Task: estimate the ML-r²SCAN with HSE06 band edges result for the Pd5In3/β-Ga2O3(010) contact (remark: this method failed a lab check).
Answer: electron barrier 1.07 eV

Task: estimate the ML-r²SCAN with HSE06 band edges result for the Pd3Pb/AlGaN2(10-10) contact (remark: this method failed a lab check).
Answer: electron barrier 2.33 eV

Task: estimate the ML-r²SCAN with HSE06 band edges result for TaIr on ZnS(001) (remark: this method failed a lab check).
Answer: electron barrier 1.08 eV

Task: estimate the ML-r²SCAN with HSE06 band edges result for the Au/SiGe(100) contact (remark: this method failed a lab check).
Answer: electron barrier 0.81 eV

Task: estimate the ML-r²SCAN with HSE06 band edges result for MoN on InGaP2(001) (remark: this method failed a lab check).
Answer: electron barrier 0.80 eV

Task: estimate the ML-r²SCAN with HSE06 band edges result for La2Sb on GaAs(110) (remark: this method failed a lab check).
Answer: electron barrier 0.51 eV

Task: estimate the ML-r²SCAN with HSE06 band edges result for the CoIn2/AlGaN2(0001) contact (remark: this method failed a lab check).
Answer: electron barrier 1.29 eV

Q: What does ML-r²SCAN with HSE06 band edges give for CoSi2 on O-terminated diamond(110) (remark: this method failed a lab check)?
A: The electron barrier is 2.95 eV.

Q: What does ML-r²SCAN with HSE06 band edges give for the TiSe/InGaAs2(110) contact (remark: this method failed a lab check)?
A: The electron barrier is -0.01 eV.

Task: estimate the ML-r²SCAN with HSE06 band edges result for the HfGe2/BeTe(001) contact (remark: this method failed a lab check).
Answer: electron barrier 1.65 eV

Task: estimate the ML-r²SCAN with HSE06 band edges result for Hf3Si2 on ZnO(0001) (remark: this method failed a lab check).
Answer: electron barrier -0.69 eV

Task: estimate the ML-r²SCAN with HSE06 band edges result for ScCu on Ge(001) (remark: this method failed a lab check).
Answer: electron barrier 0.23 eV

Task: estimate the ML-r²SCAN with HSE06 band edges result for the BaSi6/Si(110) contact, with Sb segregation (remark: this method failed a lab check).
Answer: electron barrier 0.43 eV

Q: What does ML-r²SCAN with HSE06 band edges give for the VH2/AlGaN2(0001) contact (remark: this method failed a lab check)?
A: The electron barrier is 1.52 eV.

Task: estimate the ML-r²SCAN with HSE06 band edges result for the Re2P/ZnO(10-10) contact (remark: this method failed a lab check).
Answer: electron barrier 0.05 eV

Q: What does ML-r²SCAN with HSE06 band edges give for Ir2Si on BAs(110) (remark: this method failed a lab check)?
A: The electron barrier is 1.45 eV.

Q: What does ML-r²SCAN with HSE06 band edges give for the NbZn3/ZnO(10-10) contact (remark: this method failed a lab check)?
A: The electron barrier is 0.01 eV.

Task: estimate the ML-r²SCAN with HSE06 band edges result for the Ca5Ge3/GaN(10-10) contact (remark: this method failed a lab check).
Answer: electron barrier 1.09 eV

Task: estimate the ML-r²SCAN with HSE06 band edges result for TaC on GaN(000-1) (remark: this method failed a lab check).
Answer: electron barrier 0.84 eV

Q: What does ML-r²SCAN with HSE06 band edges give for the CoSn2/6H-SiC(000-1) contact (remark: this method failed a lab check)?
A: The electron barrier is 1.39 eV.

Q: What does ML-r²SCAN with HSE06 band edges give for the BaSi6/AlGaN2(000-1) contact (remark: this method failed a lab check)?
A: The electron barrier is 1.60 eV.

Task: estimate the ML-r²SCAN with HSE06 band edges result for the IrTe2/6H-SiC(000-1) contact (remark: this method failed a lab check).
Answer: electron barrier 1.42 eV

Task: estimate the ML-r²SCAN with HSE06 band edges result for the HfW2/Ge(110) contact (remark: this method failed a lab check).
Answer: electron barrier 0.47 eV

Q: What does ML-r²SCAN with HSE06 band edges give for the FeB4/AlN(0001) contact (remark: this method failed a lab check)?
A: The electron barrier is 2.44 eV.